ML-r²SCAN with hybrid band edges predicts that a-Lu0.6Ta0.4O1.16N0.5 on top of GaN (remark: a learned potential made the glass; this method failed a lab check) has a conduction band lineup (Lu0.6Ta0.4O1.16N0.5 measured from GaN) of 1.0 eV.

ML-r²SCAN+U+rVV10 predicts that Mg30FeNbO32 (P4/mmm, #123) has a predicted E_gap of 1.5 eV.

ML-r²SCAN, with HSE06's ε∞ predicts that TlSrAsO4 (P2_12_12_1, #19) has a low-frequency dielectric constant of 16.

ML-r2SCAN predicts that a (310)-oriented surface of BiNiAg4 (C2/m, #12) has a surface formation energy of 0.7 J m⁻².

ML-r²SCAN with hybrid band edges gives a-LaO1.29N0.14 on top of 1L-MoS2 (remark: a learned potential made the glass; this method failed a lab check) a conduction band lineup (La1O1.29N0.14 measured from MoS2) of 3.0 eV.

ML-r²SCAN+U gives Ca2VCo6P8O30 (Ama2, #40) a predicted E_gap of 1.6 eV.

ML-r²SCAN with HSE06 band edges gives N_O in Au3ScO6 (P-1, #2) (remark: further charges may be stable) an acceptor ionization energy (0/−) of 2.1 eV.

an ML model of a dielectric-dependent hybrid + SOC predicts that β-Ga2O3/β-Al0.5In0.25Sc1.25O3 on β-Al1.5In0.25Ga0.25O3(010) (remark: this method failed a lab check) has a conduction band lineup (β-Al0.5In0.25Sc1.25O3 measured from β-Ga2O3) of 1.4 eV.

ML-r²SCAN with HSE06's shift gives glassy Y₀.₅₄Al₀.₃₄Hf₀.₁₂Ox (remark: a learned potential made the glass; this method failed a lab check) a predicted band gap energy by the Tauc method of 5.6 eV.

ML-r²SCAN+rVV10 predicts that Na(110) [Im-3m] deposited on SrSn(010) [Cmcm] (remark: this method failed a lab check) has an ideal work of separation of 0.5 J m⁻².

ML-HSE06 gives AgSiSeS2 (C2/m, #12) a predicted E_gap of 0.3 eV.

ML-r2SCAN gives a (010)-oriented surface of NbTa (Ima2, #46) a work function of 4.7 eV.

ML-HSE06 gives KH3As4O12 (P4_2/m, #84) a predicted E_gap of 4.9 eV.

ML-r2SCAN predicts that BaPdGa (P2_13, #198) has an electron-phonon resistivity at 300 K of 60 uOhm cm.

ML-PBEsol+U gives SrAs4O9 (P4/n, #85) a clamped-ion dielectric permittivity ε(∞) of 3.7.

ML-HSE06 gives BrOCl3 (P212121) a predicted E_gap of 3.3 eV.

ML-r²SCAN+rVV10 gives BiYTe3 (P2/m, #10) (temperature: 300) a Tr(κ_L)/3 of the isotopically pure material at 300 K (BTE, r2SCAN functional) of 2.1 W/mK.

ML-HSE06 + SOC predicts that the junction between AlAs0.625P0.375 and ZnS0.3125Se0.5Te0.1875 on GaAs(001) (remark: this method failed a lab check) has a valence band lineup (AlAs0.625P0.375 measured from ZnS0.3125Se0.5Te0.1875) of 0.1 eV.

ML-r2SCAN gives a (001)-oriented surface of CdAs2Pd (P-1, #2) a work function of 4.5 eV.

ML-r²SCAN+rVV10 gives KCaScCl6 (P312, #149) a hole effective mass m_p* of 7 m0.

ML-r²SCAN+rVV10 gives P-3m1 MgI2(0001) on Pmn21 Cu2HgSiSe4(010) (remark: this method failed a lab check) an ideal work of separation of 0.2 J m⁻².

ML-r²SCAN and PBEsol+U predicts that PuOI (P4/nmm, #129) has a low-frequency dielectric constant of 15.

ML-r²SCAN, quasi-harmonic to first order predicts that Cs2Al2O(OH)6 (Aea2) has a mean linear thermal expansion coefficient at 300 K from r2SCAN of 24 ×10⁻⁶ K⁻¹.

ML-r2SCAN predicts that a largely disordered Pb3Ir/a-HfO2 gate stack, with 4.5 interfacial O atoms per nm² (remark: a learned potential made the glass) has a work of adhesion W_ad for rigid separation of 1.9 J m⁻².